| Crystal | Symmetry | Method | Result |
|---|---|---|---|
| TlTi2F7 | Cmmm | ML-HSE06 hybrid DFT | ion-clamped dielectric constant 2.7 |
| CdMg₄Te₅ | I4̄ | ML-HSE06 hybrid DFT | ion-clamped dielectric constant 5.4 |
| Sr3RuIO9 | R-3 | ML-r2SCAN meta-GGA | optical dielectric constant calculated with r2SCAN 4.7 |
| MgRb₂Te₂ | P3̄m1 | ML-r2SCAN meta-GGA | optical dielectric constant calculated with r2SCAN 4.1 |
| Cu₃FeCd₃CaO₁₆ | Ima2 | ML-HSE06, on the structure from r²SCAN | ion-clamped dielectric constant 5.6 |
| Nb₂SrRbO₆F | P2 | ML-r2SCAN meta-GGA | ion-clamped dielectric constant 3.8 |
| Sr₃IF₅ | P4/nmm | ML-r2SCAN meta-GGA | optical dielectric constant calculated with r2SCAN 2.7 |
| Na₃CoCO₇As | P2₁ | ML-r²SCAN+U and HSE06 | ion-clamped dielectric constant 2.6 |